However they are worded, all statements below give machine-learned estimates of the named method's results, not calculations or measurements. Some random noise has been added.

The ML-estimated HSE06 functional places the binding energy (positive if they attract) (between neutral defects) for the B-Ag pair (B_{i}–Ag_{Ga}) in gallium(III) antimonide at 2.11 eV.
According to ML-estimated HSE06, the binding energy Eb for neutral defects (positive = bound) for the (Ta_Al + S_i) complex in rhombohedral perovskite LaAlO3 equals 4.5 eV.
When the Cu interstitial adjacent to a Ti substitutional on Mg in MgO is treated with ML-estimated HSE06, the pairing energy for neutral defects (positive if bound) is 0.7 eV.
The ML-estimated HSE06 data give the complex binding energy for neutral defects (positive = bound) for Zr_i-F_i in quartz (SiO2) (P3221, trigonal) as 7.1 eV.
Property: E_bind (isolated defects minus complex) for neutral pair from neutral constituents; system: the platinum–zinc complex (Pt_i–Zn_i) in zinc-blende GaAs (F-43m); ML-estimated HSE06 value: 0.84 eV.
ML-estimated HSE06 puts the complex binding energy (positive means attraction) for neutral defects for the Re_Ga–Va_Ga pair in CuAu-I ordered In0.5Ga0.5As (an ordered alloy) at 1.0 eV.
Here the pair binding energy (energy of the isolated neutral defects minus that of the neutral pair) for the first-neighbour pair formed by an added Ag atom on top of the layer and a single Fe adatom in 1L-MoTe2 is given by ML-estimated HSE06 as -0.4 eV.
For Fe_i-F_O in monoclinic ZrO2 (P21/c), the ML-estimated HSE06 Eb for neutral pair from neutral constituents (isolated defects minus complex) is 0.1 eV.
The entry for a pair of adjacent defects in 1L-WSe2 comprising one Ca atom in place of a host W atom and an adsorbed Au atom (remark: all defects neutral) records the ML-estimated HSE06 pair binding energy as about 1.6 eV.
Q: What is the ML-estimated HSE06 pair binding energy for Zr on the Mo sublattice paired with Ca substituting for Mo at nearest-neighbour distance in 1L-MoS2 (remark: all defects neutral)? A: 0.6 eV.
In the case of Te replacing O neighboring the O vacancy in zirconium orthosilicate (I41/amd), the binding energy for neutral defects (positive if bound) from ML-estimated HSE06 is about 1.1 eV.
Property: pair binding strength (energy by which the neutral pair lies below its separate neutral constituents); system: the nearest-neighbour pair of S substituting for Se and substitutional Ba on the Mo site in 1L-MoSe2; ML-estimated HSE06 value: 0.4 eV.
